Calculated results with some random noise added

hafnium oxide (No. 29), Y on the Hf site paired with Zr on the Hf site
functional: approximate HSE06
ε(+/0) − Ev: 0.43 eV